Surrogate-model predictions

Task: estimate the ML-DFT-HSE06 result for substitutional Cd on the Hf site adjacent to an interstitial Be atom in m-HfO2.
Answer: binding energy (positive if they attract) (between neutral defects) 8.14 eV

Q: What does ML-estimated DFT-HSE06 give for an interstitial Cr atom adjacent to an interstitial Na atom in 3C-SiC?
A: The binding energy (positive if they attract) (Cr_i(+1) + Na_i(+1) → Cr_i–Na_i(+2)) is -0.11 eV.